Machine-learning estimates, not calculations

## ThN(100) (Fm-3m)/LiGa(111) (Fd-3m) junction
ML-r2SCAN+rVV10 results
W_sep: 1.6 J m-2

## SrNb4O6(001) (P4/mmm)/AgAlO2(10-10) (P6_3/mmc) junction
ML-r2SCAN+rVV10 results
remark: this method failed a lab check: work of separation
W_sep: 1.14 J m-2

## Im-3m Fe(110) on I4/mcm Ta2Ni(211)
ML-r2SCAN+rVV10 results
W_sep: 4.99 J m-2

## Na(100) (Im-3m)/ZrB2(10-11) (P6/mmm) junction
ML-r2SCAN+rVV10 results
W_sep: 1.23 J m-2

## Fm-3m Au(111) on P63/mcm Nb5N6(0001)
ML-r2SCAN+rVV10 results
W_sep: 2.43 J m-2

## Fe(110) (Im-3m)/Nb2C(201) (Pnma) junction
ML-r2SCAN+rVV10 results
W_sep: 4.32 J m-2

## Cu(111)/MoSi2(110) (molybdenum disilicide structure)
ML-r2SCAN+rVV10 results
remark: this method has passed no lab check, and failed one on pairs that react
W_sep: 3.29 J m-2

## ErMg(110) (Pm-3m)/TcP3(100) (Pnma) junction
ML-r2SCAN+rVV10 results
remark: this method failed a lab check: work of separation
W_sep: 3.17 J m-2